Learned estimates of DFT results for materials that may not exist:

1. intermetallic Sr$_3$LaBa$_8$ [R3m, #160]: ML-DFT (r2SCAN) bulk elastic modulus 10.1 GPa
2. intermetallic TiGa$_4$CoRu$_2$ [Pbcn, #60]: ML-DFT (r2SCAN) bulk elastic modulus 172 GPa
3. InAsSe [I4/mmm, #139]: ML-DFT (r2SCAN) bulk elastic modulus 56 GPa
4. RaSiSe$_3$ [Cc, #9]: ML-r2SCAN+rVV10 bulk elastic modulus 28.0 GPa
5. Sc$_6$Si$_{10}$O$_{29}$ [P$\bar{1}$, #2]: ML-DFT (r2SCAN) bulk elastic modulus 130 GPa
6. intermetallic NbV$_6$Sn$_6$ [P6/mmm, #191]: ML-DFT (r2SCAN) bulk elastic modulus 129 GPa
7. MoSi$_2$O$_7$ [Pnnm, #58]: ML-r2SCAN+U bulk elastic modulus 39.4 GPa
8. strontium silver germanide SrAg$_6$Ge$_2$ [P4/mmm, #123]: ML-r2SCAN+rVV10 bulk elastic modulus 82 GPa
9. HfZr2InB [P4/mmm]: ML-DFT (r2SCAN) bulk elastic modulus 128 GPa
10. CuNi$_6$Ge$_6$Pd$_2$Rh [P4/nbm, #125]: ML-DFT (r2SCAN) bulk elastic modulus 173 GPa
11. Ga$_2$NAs [R3m, #160]: ML-r2SCAN+rVV10 bulk elastic modulus 116 GPa
12. ordered Hf$_{0.4}$Zr$_{0.2}$Ti$_{0.4}$OsIrAl [P4mm, #99]: ML-DFT (r2SCAN) bulk elastic modulus 245 GPa
13. ordered Sr$_{0.5}$Ca$_{0.5}$Pa$_2$CO$_4$ [Ibam, #72]: ML-r2SCAN+U bulk elastic modulus 144 GPa
14. intermetallic NbFeBi$_2$ [P4/mmm, #123]: ML-DFT (r2SCAN) bulk elastic modulus 48.4 GPa
15. ordered Al$_{0.5}$Ga$_{0.5}$SbAs [P2$_1$, #4]: ML-DFT (r2SCAN) bulk elastic modulus 56 GPa
16. Pt2Si [P21/c]: ML-DFT (r2SCAN) bulk elastic modulus 212 GPa